Estimates, from a fitted model

# ML-estimated average volume per atom [Å³]; ML-estimated shear modulus μ [GPa]
ScTaO4 = 11.54 87
Ge2Bi2Te4Se = 29.3 20.3
C2Se2S2Br = 23.7 6.0
K5AgH9S2 = 17.79 9.3
Ba5N4 (space group I4/m) = 26.2 15.2
Zn4H2CuN2O2 = 11.94 33.8
Ag3Cd2LaO6 = 14.94 33.6
NaPbAu = 24.0 12.2
Rh0.8Ir0.2 = 13.80 167
Al1.67La0.33Se3 = 25.2 20.0
C13H6O4Se5 = 13.72 6.2
Os3N2O10 = 13.28 41.6
Ta3Ge (space group Pm-3n) = 17.06 81
AgC4O6N5H2 = 11.84 7.2
DyMn = 22.1 28.8
CuGeCr4O8 = 10.27 79